ML-DFT-r2SCAN predicts that rhombohedral ZnAlAsTe (R3m) has a mean lattice thermal conductivity with one isotope of each element at 300 K by the Boltzmann equation in r2SCAN of 23 W/(m K).
ML-DFT-HSE06 predicts that a Ga$_\text{Be}$ center in rhombohedral BeGa$_4$P$_4$Se (R3m) (remark: further charges may be stable) has a transition level above valence band (+1/0) of 2.3 eV.
ML-r2SCAN+rVV10 predicts that monoclinic Cs$_6$Rb$_2$SnPd$_2$S$_8$ (P2$_1$) (temperature: 300 K) has an isotopically pure lattice thermal conductivity of 0.4 W/(m K).
ML-r2SCAN, quasi-harmonic to first order predicts that rhombohedral CaPt$_{12}$B$_6$ (R$\bar{3}$m) has a mean linear thermal expansion at 300 K by r2SCAN of 8 10⁻⁶/K.
ML-r2SCAN with HSE06 band edges gives a C$_\text{Cd}$ center in cubic ordered Cd$_{0.25}$Zn$_{0.75}$Se (P$\bar{4}$3m) (remark: further charges may be stable) a transition level above valence band (+1/0) of 1.2 eV.
ML-DFT-r2SCAN gives a (301) slab of tetragonal Cu$_5$Fe$_4$ (I4/mmm) a work function of 4.8 eV.
ML-r2SCAN+rVV10 with HSE06 band edges predicts that 1L-Sb$_2$Te$_3$ contacted by Sb(01$\bar{1}$2) (remark: this method failed a lab check) has an electron barrier of -0.2 eV.
ML-r2SCAN+rVV10 predicts that Fm-3m NaI(110) on I-42d CuInSe2(110) (remark: this method failed a lab check) has a work of separation of 0.4 J/m².
ML-HSE06 with spin–orbit coupling predicts that GaAs0.625Sb0.375/In0.5625Al0.125Ga0.3125As on In0.25Ga0.75As(110) (remark: this method failed a lab check) has a hole barrier from the first layer into the second of 0.3 eV.
ML-DD-RSH-CAM predicts that a Va$_\text{O}$ center in tetragonal MnFe$_2$H$_{36}$C$_{15}$O$_{21}$ (I4$_1$/amd) (remark: further charges may be stable) has a transition level above valence band (+1/0) of 2.8 eV.
ML-DFT-r2SCAN gives an isolated Ir impurity in hexagonal Th (P6$_3$/mmc) a heat of solution from its element of -0.8 eV.
ML-DFT-r2SCAN gives the (100) surface of Pt2P3 (Pbca) an adsorption energy of H by r2SCAN of -0.6 eV.
ML-PBEsol+U gives triclinic C$_{14}$H$_{26}$N$_4$O$_8$S (P1) (remark: without LO-TO splitting) a highest zone-center phonon of 3308 cm⁻¹.
ML-r2SCAN+rVV10 predicts that glassy In$_{15.7}$B$_{14.6}$Ti$_{8.1}$O$_{61.6}$ (remark: a learned potential made the glass) has a formation energy of -2.4 eV/atom.
ML-DFT-HSE06 predicts that beta-Zr$_2$O(PO$_4$)$_2$ has an electronic permittivity of 3.1.
ML-r2SCAN with HSE06 band edges gives a C$_\text{P}$ center in orthorhombic Li$_3$P$_7$ (P2$_1$2$_1$2$_1$) (growth conditions giving the lowest defect formation energy) (remark: further charges may be stable) a formation energy with Fermi level in mid gap of 1.9 eV.